| compound | symmetry | system | functional | remark | result |
|---|---|---|---|---|---|
| Sr2BiO4 | Cmce | (111) surface | ML-DFT (r2SCAN) | - | work function φ 3.4 eV |
| Bi<sub>4</sub>Ge<sub>3</sub>O<sub>12</sub>(100) with a Bi<sub>3</sub>Se<sub>4</sub>(0001) overlayer | - | - | ML-r2SCAN+rVV10 | this method failed a lab check | separation work 0.4 J m⁻² |
| (001) NiMgLa<sub>2</sub>O<sub>6</sub> surface | No. 12 | - | ML-DFT (r2SCAN) | - | surface energy γ 1.7 J m⁻² |
| Ca3Bi6Si5 | Pmmn | - | ML-DFT (r2SCAN) | - | estimated electronic band gap 0.0 eV |
| (001) Rh<sub>4</sub>Ni surface | No. 87 | - | ML-DFT (r2SCAN) | - | adsorption energy E<sub>ads</sub> of H at the r2SCAN level -0.6 eV |
| AgBa<sub>7</sub>Sb<sub>2</sub>O<sub>2</sub> | No. 139 | - | ML-r2SCAN+rVV10 | - | G 20 GPa |
| amorphous Hf75Ba25 oxide | - | - | ML-r2SCAN with HSE06's shift | a learned potential made the glass; this method failed a lab check | estimated E<sub>Tauc</sub> 5.5 eV |
| (112) AuSr<sub>2</sub>Ca surface | No. 139 | - | ML-DFT-PBEsol | - | work function φ 2.8 eV |
| amorphous Zr59Mg41 oxide | - | - | ML-r2SCAN with HSE06's shift | a learned potential made the glass; this method failed a lab check | estimated E<sub>Tauc</sub> 5.3 eV |
| Zn3S2Se | Cc | Se on Zn's site | ML-r2SCAN+rVV10 with HSE06 band edges | further charges may be stable | trap level E<sub>t</sub> − E<sub>v</sub> (+/0) 0.8 eV |
| amorphous Nb75H25 at 2.134 g/cm³ | - | - | ML-r2SCAN+rVV10 | a learned potential made the glass | modulus of elasticity in tension 127 GPa |
| a-InGeSe (atomic ratio In:Ge:Se = 7:30:63) | - | - | ML-r2SCAN+rVV10 | a learned potential made the glass | modulus of elasticity in tension 20 GPa |